# A fitted model's guesses for real and hypothetical materials (not simulated directly)

## monoclinic Ta12WO33 in C2
ML-r²SCAN+U results
remark: without LO-TO splitting
highest optical phonon frequency at Γ: 1030 cm^-1

## monoclinic SrCuCoF6 in C2
ML-r²SCAN+U results
remark: without LO-TO splitting
highest optical phonon frequency at Γ: 472 cm^-1